Surrogate-model predictions

crystal; theory; work of separation [J m⁻²]
film of tetragonal Ta2B(001) on cubic LaPt2(110); ML-predicted r²SCAN+rVV10; 3.8